Learned estimates of DFT results for materials that may not exist (not simulated directly):

ML-r²SCAN run on ErAs/CdTe (001) stack finished: interface energy = 0.26 J/m^2
ML-r2SCAN+rVV10 run on amorphous Hf74C13N13 at 2.215 g/cm³ (remark: a learned potential made the glass) finished: formation energy E_f = -0.52 eV atom⁻¹
ML-HSE06 run on tetragonal C13H16N2Mg3 in I-4m2, tetragonal finished: estimated band gap = 4.31 eV
ML-r²SCAN run on amorphous SiO2/HfO2 with an oxide layer of 75% Pm and 25% Dy (remark: a learned potential made the glass; this method failed a lab check; the HfO2 is largely crystalline) finished: ΔVT = -0.515 V
an ML model of a dielectric-dependent hybrid + spin-orbit coupling run on β-Al1.25In0.5Ga0.25O3/β-Ga2O3 heterostructure grown on β-AlGaO3(010) (remark: this method failed a lab check) finished: valence band discontinuity ΔEv (positive if higher in the first layer) = -0.08 eV
ML-r2SCAN+rVV10 with HSE06 band edges run on IrO2 (110) contact to ML HfS2 (remark: this method failed a lab check) finished: n-type SBH = 0.98 eV
ML-r2SCAN+rVV10 run on amorphous Si80Sr13In7 oxide (remark: a learned potential made the glass) finished: elastic modulus (E) = 63 GPa
ML-r2SCAN+rVV10 run on film of Au (111) on MgWO4 (−111) (remark: this method failed a lab check) finished: work of separation = 0.49 J/m^2
ML-r²SCAN run on monoclinic Cs4Li8W3O15 (cesium lithium tungsten oxide) in C2/m, monoclinic finished: average electron effective mass = 5.4 m_0
ML-r²SCAN run on NiSi2/InP (100) stack finished: interface energy = 0.82 J/m^2
ML-r²SCAN run on CaMo3S4 in P-1 finished: shear modulus of elasticity = 41.2 GPa
ML-r2SCAN with HSE06 band edges run on Y5O7(NO3) in P21/c, manganese dopant on an yttrium site (remark: further charges may be stable) finished: (0/1-) level relative to the valence band maximum = 2.60 eV
ML-r2SCAN+rVV10 run on P6222 TaGe2(0001) on Fm-3m Co(111) (remark: this method failed a lab check) finished: work of separation = 4.16 J/m^2
ML-r2SCAN+rVV10 with HSE06 band edges run on CuZn(110) on B2O3(01−11) (trigonal boria structure) finished: n-type SBH = 3.25 eV
ML-r²SCAN run on tetragonal Pt5InSi (platinum indium silicide) in P4/mmm, tetragonal, (111)-oriented surface finished: γ_surf = 1.73 J/m^2
ML-HSE06 + spin-orbit coupling run on Si0.5625Ge0.4375/Si0.0625Ge0.9375 heterostructure grown on Ge(001) (remark: this method failed a lab check) finished: valence band discontinuity ΔEv (positive if higher in the first layer) = -0.28 eV
ML-r2SCAN with HSE06's shift run on melt-quenched amorphous Ge–Te–S (22 at.% Ge, 33 at.% Te and 45 at.% S) (remark: a learned potential made the glass; this method failed a lab check) finished: estimated optical gap E_opt from Tauc extrapolation = 1.07 eV
ML-PBEsol run on orthorhombic Mo2RhIr intermetallic in Pmm2, orthorhombic finished: estimated band gap = 0.00 eV
ML-r²SCAN run on Zr2Pd/Si (110) stack finished: interface energy = -0.37 J/m^2
ML-HSE06 run on Hf2V4Co2Ge2W in P2/m finished: estimated band gap = 0.00 eV
ML-r2SCAN+rVV10 run on LaGaO3 (100) on PbZrO3 (001) (remark: this method failed a lab check) finished: work of separation = 1.79 J/m^2
ML-r²SCAN run on tetragonal HfNiVGa intermetallic in I-4m2, tetragonal, (112)-oriented surface finished: electron work function = 4.13 eV
ML-r2SCAN+rVV10 with HSE06 band edges run on monolayer MoSi2N4 on NiSi2(110) (remark: this method failed a lab check) finished: n-type SBH = 0.93 eV
ML-r²SCAN run on orthorhombic HgZnAsBr in Pmma, orthorhombic finished: heat of formation = -0.44 eV atom⁻¹
ML-HSE06 + spin-orbit coupling run on AlAs/Al0.125Ga0.875As0.8125P0.1875 on Al0.6875Ga0.3125P(110) (remark: this method failed a lab check) finished: conduction band discontinuity ΔEc (positive if higher in the second layer) = 0.47 eV
ML-r²SCAN run on monoclinic CaPr3Co9Si2Sb7 in Pm, monoclinic finished: heat of formation = -0.48 eV atom⁻¹
ML-r2SCAN+rVV10 run on Tl(0001) on HfSiO4(100) (zircon structure) (remark: this method failed a lab check) finished: work of separation = 0.47 J/m^2
ML-r2SCAN+rVV10 with HSE06 band edges run on Sn (101) contact to ML MoTe2 (remark: this method failed a lab check) finished: n-type SBH = 0.57 eV
ML-r2SCAN+rVV10 run on Ca5Sb2As in Pnma finished: orientation-averaged linear expansion coefficient α(300 K) = 15.2 10⁻⁶/K
ML-RPBE run on orthorhombic BaMnSc2S5 (barium manganese scandium sulfide) in Pnnm, orthorhombic, (123)-oriented surface finished: adsorption energy of atomic hydrogen at the GGA-RPBE level = 0.46 eV
ML-r²SCAN run on monoclinic Ni2Pt3Zn4 intermetallic in C2/m, monoclinic finished: plasma frequency ωp = 5.12 eV
ML-r2SCAN+U run on rhombohedral Sc3VO6 (scandium vanadium oxide) in R-3, rhombohedral, (10-11)-oriented surface, from the bulk band edges finished: ionization energy = 4.58 eV